compound  symmetry  method  remark  result
TaN(001) (rock salt structure)–NiAl(110) interface  -  ML-r2SCAN+rVV10  this method failed a lab check  contact angle 75 degrees
K₄Al₄TeSe₇  #14  ML-r2SCAN shifted to the HSE06 gap  -  birefringence at 589 nm 0.06